Estimated by a model fitted to DFT

Task: estimate the ML-r2SCAN+rVV10 result for the Cu(110) [Fm-3m]/CuAlTe2(103) [I-42d] interface (remark: this method failed a lab check: work of separation).
Answer: work of separation 1.73 J/m²

Q: What does ML-r2SCAN+rVV10 give for P-4m2 Si3Ge(110) [diamond structure (100)] on F-43m GaP(100)?
A: The work of separation is 3.48 J/m².

Q: What does ML-r2SCAN+rVV10 give for the Cu3Ge(001) [Pmmn]/In4Se3(100) [Pnnm] interface (remark: this method failed a lab check: work of separation)?
A: The work of separation is 1.37 J/m².

Q: What does ML-r2SCAN+rVV10 give for the FeF2(101) [P42/mnm]/BAs(110) [F-43m] interface?
A: The work of separation is 1.37 J/m².

Q: What does ML-r2SCAN+rVV10 give for the Pt2Si3(0001) [P63/mmc]/ZrIr3(100) [Pm-3m] interface?
A: The work of separation is 5.09 J/m².

Task: estimate the ML-r2SCAN+rVV10 result for the Ba2Bi2O5(100) [P21/c]/Bi2Se3(0001) [R-3m] interface.
Answer: work of separation 0.24 J/m²

Q: What does ML-r2SCAN+rVV10 give for the Mo5Ge3(100) [I4/mcm]/MoP2(010) [Cmc21] interface?
A: The work of separation is 1.97 J/m².

Task: estimate the ML-r2SCAN+rVV10 result for the LaN(100) [Fm-3m]/ZrO2(110) [Fm-3m] interface.
Answer: work of separation 1.27 J/m²